Machine-learning estimates, not calculations

{"compound": "monoclinic HfO2", "space_group": "P21/c", "system": "Y on the Hf site beside a B_Hf substitution", "method": "ML-estimated HSE06", "stabilization energy of the pair in B_Hf(+1) + Y_Hf(-1) → B_Hf–Y_Hf(0) [eV]": 1.45}
{"compound": "monoclinic ZrO2", "space_group": "P21/c", "system": "Si on O's site next to interstitial vanadium (V, which isn't a vacancy)", "method": "ML-estimated HSE", "remark": "shallow levels aren't counted", "(8+/6+) CTL above the VBM [eV]": 2.05}